Surrogate-model predictions

Crystal; Method; Remark; Work per unit area to separate the interface into two free surfaces [J/m^2]
tetragonal Mo2N (001) grown on cubic ZnGa2O4 (100); ML-predicted r²SCAN+rVV10; this method failed a lab check: work of separation; 2.53
orthorhombic SrCaSi (100) grown on trigonal Ba5Ta4O15 (0001); ML-predicted r²SCAN+rVV10; -; 1.13
tetragonal Zr5Te4 (100) grown on cubic AuZn (111); ML-predicted r²SCAN+rVV10; -; 1.28
Fm-3m Pt(100) on C2/m NbSb2(10-1); ML-predicted r²SCAN+rVV10; -; 3.03
tetragonal FePt (101) grown on cubic BP (110); ML-predicted r²SCAN+rVV10; this method failed a lab check: work of separation; 2.89
I-4 ZnGa2Te4(100) on I-42d ZnSnAs2(100); ML-predicted r²SCAN+rVV10; -; 0.78
I41md NbP(001) on Fm-3m Th(100); ML-predicted r²SCAN+rVV10; -; 3.31
cubic Nb (110) grown on hexagonal TiB2 (10-12); ML-predicted r²SCAN+rVV10; -; 5.1
Pm-3m LaB6(111) on I4/mmm Ba2SnO4(001); ML-predicted r²SCAN+rVV10; this method failed a lab check: work of separation; 0.76
tetragonal IrO2 (110) grown on cubic LaSb (100); ML-predicted r²SCAN+rVV10; -; 2.73
trigonal SnSe2 (0001) grown on rhombohedral Ba2NF (01-12); ML-predicted r²SCAN+rVV10; -; 0.79
cubic Cr (110) grown on W (100) (Im-3m); ML-predicted r²SCAN+rVV10; -; 4.5
Fd-3m Ge(100) on P63/mmc TlInS2(0001); ML-predicted r²SCAN+rVV10; -; 0.61
Fm-3m Co2FeAl(111) on P6/mmm VB2(10-11); ML-predicted r²SCAN+rVV10; -; 3.84
cubic Ti2C (100) grown on cubic LaMg3 (100); ML-predicted r²SCAN+rVV10; -; 1.83
orthorhombic Sb2Se3 (100) grown on hexagonal AgCoO2 (10-10); ML-predicted r²SCAN+rVV10; -; 0.49